ML estimates (not simulated directly).

With ML-r2SCAN+rVV10, we obtain for CuAu (101) bonded to LiGaO<sub>2</sub> (010) (remark: this method failed a lab check) a W<sub>sep</sub> of 1.11 J/m².